Surrogate-model predictions

* bcc niobium metal (Im-3m, cubic), He_i diffusion: ML-estimated r2SCAN migration barrier 0.32 eV
* β-Si3N4 (P63/m), Y on Si's site next to a vacancy of Si: surrogate HSE06 Eb for (Y_Si-V_Si)^{+} from Y_Si^{+} + V_Si^{0} (energy cost of separating the pair) 3.1 eV
* wurtzite GaN (P63mc), C on Ga's site next to interstitial Fe: surrogate HSE06 Eb for (C_Ga-Fe_i)^{+} from C_Ga^{+} + Fe_i^{0} (energy cost of separating the pair) 1.49 eV
* h-BN (P63/mmc), Li on B's site next to interstitial Co: ML-predicted HSE06 (remark: shallow levels aren't counted) double donor level (+/2+) above Ev 0.24 eV